Machine-learning estimates, not calculations

According to surrogate HSE06, S on the Sb site next to a Sb vacancy in zinc-blende GaSb [F-43m] has a defect-pair binding energy for S_Sb(+1) + v_Sb(-1) → S_Sb–v_Sb(0) of 0.66 eV.

At the ML-HSE06 level, the As_Sn substitutional defect in the first coordination shell of Zr occupying one Sn site in rutile SnO2 shows a pair binding energy (As_Sn(+1) + Zr_Sn(+1) → As_Sn–Zr_Sn(+2)) of 0.06 eV.

According to ML-HSE06, the 1NN complex of the V_O defect with the As-on-Zn substitution in wurtzite ZnO has a complex binding energy with E_F at the valence band's top of -2.43 eV.

According to ML-estimated HSE06, Al occupying one Ge site and the Li-on-Ge substitution on neighbouring sites in diamond-cubic Ge has an energy gain upon Al_Ge(-1) + Li_Ge(-1) → Al_Ge–Li_Ge(-2) of 0.22 eV.